Learned estimates of DFT results for known or invented materials (not first-principles results).

[ML-r²SCAN shifted to the HSE06 gap] Ca4SrS5 (C2/m, #12): α_dir(589 nm) = 0 per μm
[ML-r²SCAN shifted to the HSE06 gap] CdSr2K3F9 (P-1, #2): α_dir(589 nm) = 0 per μm
[ML-r²SCAN shifted to the HSE06 gap] Mg3MnS4 (P-43m): α_dir(589 nm) = 0 per μm
[ML-r²SCAN+rVV10 shifted to the HSE06 gap] K2TeOF4 (Cmcm): α_dir(589 nm) = 0 per μm
[ML-r²SCAN+U shifted to the HSE06 gap] NpV2O6 (C2/m): α_dir(589 nm) = 1 per μm
[ML-r²SCAN+rVV10 shifted to the HSE06 gap] TcBr2Cl2 (Cmmm, #65): α_dir(589 nm) = 0 per μm
[ML-r²SCAN+rVV10 shifted to the HSE06 gap] CuNdMgSe3 (Pnma, #62): α_dir(589 nm) = 1 per μm
[ML-r²SCAN shifted to the HSE06 gap] VGdCaSrO6 (P-1, #2): α_dir(589 nm) = 0 per μm
[ML-r²SCAN+rVV10 shifted to the HSE06 gap] InBSbP (C2221): α_dir(589 nm) = 14 per μm
[ML-r²SCAN shifted to the HSE06 gap] Fr2BaTa2O7 (Pmmm): α_dir(589 nm) = 0 per μm
[ML-r²SCAN+U+rVV10 shifted to the HSE06 gap] Mn5CdBr12 (C2/m, #12): α_dir(589 nm) = 0 per μm
[ML-r²SCAN+rVV10 shifted to the HSE06 gap] C3H11IN2 (P21/c, #14): α_dir(589 nm) = 0 per μm
[ML-r²SCAN+U shifted to the HSE06 gap] NbGdO3 (P-1, #2): α_dir(589 nm) = 11 per μm
[ML-r²SCAN+U shifted to the HSE06 gap] FeBi6As3O18 (P1, #1): α_dir(589 nm) = 0 per μm
[ML-r²SCAN+rVV10 shifted to the HSE06 gap] Cs6K4Pd5Br5Cl15 (P1): α_dir(589 nm) = 0 per μm
[ML-r²SCAN+U+rVV10 shifted to the HSE06 gap] HfMg2Mn3V2Sb2O16 (Cmmm): α_dir(589 nm) = 1 per μm
[ML-r²SCAN shifted to the HSE06 gap] Ni2HgGe2W3O16 (Pmn21, #31): α_dir(589 nm) = 0 per μm
[ML-r²SCAN+U shifted to the HSE06 gap] BiIr3Cs2F12 (P-1, #2): α_dir(589 nm) = 0 per μm
[ML-r²SCAN shifted to the HSE06 gap] Y2Be2O5 (Pna21, #33): α_dir(589 nm) = 0 per μm
[ML-r²SCAN shifted to the HSE06 gap] SrZnC2N4 (Pbca, #61): α_dir(589 nm) = 0 per μm
[ML-r²SCAN shifted to the HSE06 gap] Cr2GaLaTe6 (Aea2, #41): α_dir(589 nm) = 25 per μm
[ML-r²SCAN shifted to the HSE06 gap] LaCaLiS3 (Pnma, #62): α_dir(589 nm) = 0 per μm
[ML-r²SCAN+rVV10 shifted to the HSE06 gap] C28H32ClPdN8Te4 (I-4, #82): α_dir(589 nm) = 2 per μm
[ML-r²SCAN+rVV10 shifted to the HSE06 gap] BiGd3O4Cl4 (Amm2, #38): α_dir(589 nm) = 0 per μm